Estimates, from a fitted model

For each compound: ML-estimated band gap energy [eV]; ML-estimated formation enthalpy [eV/at.]; ML-estimated Youngs modulus [GPa]; ML-estimated thermal conductivity λ [W/(m K)]
Ga0.97SiAgAs0.03S4, 3.3 -0.74 55 0.84
K0.4Ag0.6Br, 3.3 -1.1 21 0.375
Cs3Sb1.95Bi0.05Cl9, 2.9 -1.6 18 0.378
AlGa2Te3, 1.8 -0.54 36 4.86
Ti3Y4O12, 3.8 -3.7 250 2.48
AgTb2CsSe4, 1.7 -1.7 60 0.95
AlGdBa2Se5, 2.6 -2.0 57 0.75
Sn0.34Ca0.66S, 2.3 -1.7 80 1.64